Q: What does ML-r2SCAN+rVV10 give for 1L ZrNCl on a Re(0001) electrode?
A: The unrelaxed separation energy per unit area is 0.5 J m-2.

Task: estimate the ML-r2SCAN+rVV10 result for 1L TiS$_3$ on a Cu(100) electrode.
Answer: unrelaxed separation energy per unit area 1.5 J m-2

Task: estimate the ML-r2SCAN+rVV10 result for 1L GaS on a HfN(100) electrode.
Answer: unrelaxed separation energy per unit area 1.9 J m-2

Task: estimate the ML-r2SCAN+rVV10 result for 1L MoTe$_2$ on a ZrN(100) electrode.
Answer: unrelaxed separation energy per unit area 1.2 J m-2

Q: What does ML-r2SCAN+rVV10 give for monolayer SnSe2 on Sn(100)?
A: The unrelaxed separation energy per unit area is 0.7 J m-2.

Q: What does ML-r2SCAN+rVV10 give for 1L ZrSe$_2$ on a Ta(100) electrode?
A: The unrelaxed separation energy per unit area is 2.5 J m-2.

Task: estimate the ML-r2SCAN+rVV10 result for 1L GaTe on a Hf(0001) electrode.
Answer: unrelaxed separation energy per unit area 1.8 J m-2

Task: estimate the ML-r2SCAN+rVV10 result for 1L PtTe$_2$ on an AuAl$_2$(111) electrode.
Answer: unrelaxed separation energy per unit area 0.9 J m-2

Q: What does ML-r2SCAN+rVV10 give for 1L HfSe$_2$ on a PdTe$_2$ electrode?
A: The unrelaxed separation energy per unit area is 0.3 J m-2.

Q: What does ML-r2SCAN+rVV10 give for monolayer PdSe2 on NiTe2?
A: The unrelaxed separation energy per unit area is 0.3 J m-2.

Task: estimate the ML-r2SCAN+rVV10 result for 1L WSSe (S side down) on a Zn(0001) electrode.
Answer: unrelaxed separation energy per unit area 0.4 J m-2

Task: estimate the ML-r2SCAN+rVV10 result for monolayer ZrNCl on ZrSiTe.
Answer: unrelaxed separation energy per unit area 0.2 J m-2

Q: What does ML-r2SCAN+rVV10 give for 1L antimonene on an Ir(100) electrode?
A: The unrelaxed separation energy per unit area is 2.5 J m-2.

Task: estimate the ML-r2SCAN+rVV10 result for 1L Sb$_2$Te$_3$ on a Td-MoTe$_2$ electrode.
Answer: unrelaxed separation energy per unit area 0.3 J m-2

Q: What does ML-r2SCAN+rVV10 give for 1L MoS$_2$ on a NiAl(110) electrode?
A: The unrelaxed separation energy per unit area is 0.8 J m-2.

Task: estimate the ML-r2SCAN+rVV10 result for 1L ZrS$_3$ on a TiN(100) electrode.
Answer: unrelaxed separation energy per unit area 1.3 J m-2

Q: What does ML-r2SCAN+rVV10 give for 1L GaTe on a Rh(110) electrode?
A: The unrelaxed separation energy per unit area is 1.7 J m-2.

Q: What does ML-r2SCAN+rVV10 give for monolayer WSi2N4 on Cu(111)?
A: The unrelaxed separation energy per unit area is 0.4 J m-2.

Task: estimate the ML-r2SCAN+rVV10 result for 1L MoTe$_2$ on a Pt(110) electrode.
Answer: unrelaxed separation energy per unit area 1.8 J m-2

Q: What does ML-r2SCAN+rVV10 give for monolayer PbI2 on Pt(111)?
A: The unrelaxed separation energy per unit area is 0.6 J m-2.

Q: What does ML-r2SCAN+rVV10 give for 1L WSSe (Se side down) on a NbSe$_2$ electrode?
A: The unrelaxed separation energy per unit area is 0.3 J m-2.

Q: What does ML-r2SCAN+rVV10 give for 1L BiOI on a Ga(010) electrode?
A: The unrelaxed separation energy per unit area is 0.3 J m-2.

Task: estimate the ML-r2SCAN+rVV10 result for 1L ZrS$_3$ on a ZrTe$_2$ electrode.
Answer: unrelaxed separation energy per unit area 0.3 J m-2

Q: What does ML-r2SCAN+rVV10 give for 1L TiS$_3$ on a NiSi$_2$(111) electrode?
A: The unrelaxed separation energy per unit area is 0.6 J m-2.